# Properties predicted by machine learning for materials that may not exist

ML-r²SCAN+rVV10 run on AcNiPdSeTe (Cmme), neutral Se vacancy (V(Se)), at the Se-rich extreme finished: E_form = 3.3 eV
ML-r²SCAN+rVV10 run on P63mc GaN(10-10) on P63/mmc TlInS2(10-12) (remark: this method failed a lab check) finished: interfacial work of separation = 1.0 J/m^2
ML-r²SCAN+rVV10 with HSE06 band edges run on antifluorite K2S(110)/monoclinic Y2MoO6(100) interface finished: band offset VBM(film) − VBM(substrate) = 1.1 eV
ML-r²SCAN run on CMn3V3 (Fd-3m) finished: room-temperature resistivity = 125 micro-ohm cm
ML-HSE run on I3Sb (R-3) finished: high-frequency dielectric constant = 6.6
ML-r²SCAN run on Fe3O9S2 (Pm-3m) finished: me* = 8 m0
ML-r²SCAN+rVV10 run on S2SrTe2Y2 (Pca21), Sr–Y exchange defect, charge: 0 finished: formation energy of a pair of neighbouring anti-site defects = 0.9 eV
ML-r²SCAN run on a-SiO2/W3Mo interface (remark: a learned potential made the glass) finished: unrelaxed work of adhesion = 1.9 J/m^2
ML-r²SCAN+D3 run on Ga0.12As0.88 glass (remark: a learned potential made the glass) finished: predicted bandgap without tail states = 1.4 eV
ML-r²SCAN run on ordered Hf0.5Zr0.5Ni5 (Pmmm) finished: K0 = 197 GPa
ML-r²SCAN+rVV10 with HSE06 band edges run on Ni(001) on Ca-ended CaZrO3(010) (orthorhombic perovskite structure) finished: n-type Schottky barrier height = 2.1 eV
ML-r²SCAN+rVV10 run on amorphous Al54Sr46 oxide (remark: a learned potential made the glass) finished: mass density (ρ) = 3.7 g/cm^3
ML-r²SCAN+rVV10 with HSE06 band edges run on I4/mmm MoSi2(001) on C2/m As2Te3(100) (remark: this method failed a lab check) finished: n-type Schottky barrier height = 0.2 eV
ML-HSE run on (201)-oriented Cd3Cl2O6Se2 surface (C2/m), from the bulk band edges finished: ionization potential = 7.9 eV
ML-r²SCAN+rVV10 run on Ga2S5Si (P1) finished: predicted band gap = 2.5 eV
ML-r²SCAN+rVV10 run on (210)-oriented BaPr2S4 surface (Pnma), from the bulk band edges (remark: 4f levels left out) finished: ionization potential = 5.4 eV
ML-r²SCAN+rVV10 run on Ag0.27Sb0.07Se0.66 glass (remark: a learned potential made the glass) finished: mass density (ρ) = 6.0 g/cm^3
ML-r²SCAN run on (100)-oriented Hf3Ni2Si2 surface (Pbcm) finished: WF = 4.1 eV
ML-r²SCAN run on (105)-oriented BaKO4Sb surface (I4mm), from the bulk band edges finished: ionization potential = 5.1 eV
ML-r²SCAN+rVV10 with HSE06 band edges run on rhombohedral GaF3(01-12)/rock-salt CdO(100) interface finished: band offset VBM(film) − VBM(substrate) = -5.9 eV
ML-r²SCAN run on Ca7N6Si (Pbcn) finished: static dielectric constant = 18
ML-r²SCAN run on Al10BeGa2O24Zn5 (C2) finished: r2SCAN high-frequency relative permittivity = 3.3
ML-r²SCAN+rVV10 run on (11-1)-oriented O4PtTi surface (C2/m) finished: specific surface energy = 1.2 J/m^2
ML-r²SCAN+rVV10 run on interface between Pd(001) and AlPO4(10−12) (remark: this method failed a lab check) finished: interfacial work of separation = 0.7 J/m^2